Estimated by a model fitted to DFT

monoclinic HfO2, Lu-on-Hf substitution immediately neighbouring interstitial C by ML-predicted HSE06 → binding energy (positive if they attract) (Lu_Hf(-1) + C_i(+4) → Lu_Hf–C_i(+3)) 1.21 eV